Estimates for ideal, clean interfaces

1. Pt3Sn(111) on PbWO4(101) (scheelite structure): ML-predicted r²SCAN+rVV10 (remark: this method failed a lab check: a work of adhesion's change between two substrates) interfacial work of separation 0.75 J/m2
2. Tl(0001) on MoO2(−101) (tugarinovite structure): ML-predicted r²SCAN+rVV10 (remark: this method has passed no lab check, and failed one on pairs that react) interfacial work of separation 0.67 J/m2
3. P2_1/m PbTi3O7(001) deposited on P-3m1 Ag2BaS2(0001): ML-predicted r²SCAN+rVV10 interfacial work of separation 0.67 J/m2
4. Pm-3m BaMoO3(100) on Fm-3m PbTe(100): ML-predicted r²SCAN+rVV10 (remark: this method failed a lab check: work of separation) interfacial work of separation 0.85 J/m2
5. Pnnm CrB4(101) deposited on Pm-3m CsPbF3(100): ML-predicted r²SCAN+rVV10 (remark: this method failed a lab check: work of separation) interfacial work of separation 0.63 J/m2
6. C2/m Al2O3(100) deposited on Pnma SrSnO3(010): ML-predicted r²SCAN+rVV10 interfacial work of separation 2.19 J/m2
7. P-6m2 WC(10-10) deposited on P6/mmm BaAg5(0001): ML-predicted r²SCAN+rVV10 interfacial work of separation 2.42 J/m2
8. P6/mmm MgB2(10-10) deposited on R-3m GaGeTe(0001): ML-predicted r²SCAN+rVV10 (remark: this method failed a lab check: work of separation) interfacial work of separation 0.74 J/m2